Cd2Bi2IClO4 (P4/mmm) / ML-r²SCAN+rVV10 / mean electron effective mass 0.28 electron masses
Rb3Mg2CdF9 (P-3m1, No. 164) / ML-r2SCAN meta-GGA / mean electron effective mass 0.6 electron masses
Ru5Se(AsSe4)6 (R-3c) / ML-r²SCAN+rVV10 / mean electron effective mass 2.0 electron masses
K3Er2IrS6 (C2/m, No. 12) / ML-r2SCAN meta-GGA / mean electron effective mass 1.0 electron masses
calcium tellurate (C2/c, No. 15) / ML-r2SCAN meta-GGA / mean electron effective mass 0.5 electron masses
Cs2Ag2UTe4 (C2/m, No. 12) / ML-r²SCAN+rVV10 / mean electron effective mass 5 electron masses
CdAu2F8 (C2/m, No. 12) / ML-r²SCAN+rVV10 / mean electron effective mass 1.7 electron masses
AgCd2GaSe4 (I-42m) / ML-r²SCAN+rVV10 / mean electron effective mass 0.10 electron masses
Ba2FeV11S22 (Pm) / ML-r²SCAN+U / mean electron effective mass 9 electron masses
Si3SbTeN5 (P-1, No. 2) / ML-r²SCAN+rVV10 / mean electron effective mass 0.7 electron masses
Rb3TiCl6 (C2/c, No. 15) / ML-r²SCAN+U+rVV10 / mean electron effective mass 14 electron masses
Hf15ReO32 (P1) / ML-r2SCAN meta-GGA / mean electron effective mass 19 electron masses
C9H10Cl3NO (P-1) / ML-r²SCAN+rVV10 / mean electron effective mass 5 electron masses
NaCo(AsO4)F (P-1, No. 2) / ML-r²SCAN+U / mean electron effective mass 7 electron masses
KHg2Cl5 (P21/m, No. 11) / ML-r²SCAN+rVV10 / mean electron effective mass 0.6 electron masses
C14H10Br2As2 (C2, No. 5) / ML-r²SCAN+rVV10 / mean electron effective mass 3 electron masses
MgCdPdO3 (P-1, No. 2) / ML-r2SCAN meta-GGA / mean electron effective mass 0.6 electron masses
C3H10CdCl2O2S (Pna21, No. 33) / ML-r²SCAN+rVV10 / mean electron effective mass 1.1 electron masses
Ti2SrCuO6 (P1, No. 1) / ML-r²SCAN+U / mean electron effective mass 8 electron masses
SrAgBS3 (C2/m) / ML-r2SCAN meta-GGA / mean electron effective mass 0.7 electron masses
Sm3Ag3TeS8 (R-3m) / ML-r2SCAN meta-GGA / mean electron effective mass 0.5 electron masses
barium hydride nitride (R-3m, No. 166) / ML-r2SCAN meta-GGA / mean electron effective mass 0.6 electron masses
Ba3Sr6La2Bi2Sb6 (Pnma, No. 62) / ML-r²SCAN+rVV10 / mean electron effective mass 0.6 electron masses
RbCsGeSeS2 (C2/m, No. 12) / ML-r²SCAN+rVV10 / mean electron effective mass 1.2 electron masses
Ti2NiPtSn2 (Pm, No. 6) / ML-r2SCAN meta-GGA / mean electron effective mass 1.1 electron masses
FrPO3 (Pm-3m, No. 221) / ML-r2SCAN meta-GGA / mean electron effective mass 0.4 electron masses
Na5Mg2Pd2F14 (I-4, No. 82) / ML-r2SCAN meta-GGA / mean electron effective mass 13 electron masses
La3H16C21N2Cl10O2 (P-1, No. 2) / ML-r²SCAN+rVV10 / mean electron effective mass 21 electron masses
CsRbAuI (R3m, No. 160) / ML-r²SCAN+rVV10 / mean electron effective mass 0.5 electron masses
Ba2Pd(OH)6 (P21/c) / ML-r2SCAN meta-GGA / mean electron effective mass 6 electron masses
C20H14N4 (P-1, No. 2) / ML-r²SCAN+rVV10 / mean electron effective mass 4 electron masses
K3AuGa4 (Pmmn, No. 59) / ML-r2SCAN meta-GGA / mean electron effective mass 0.4 electron masses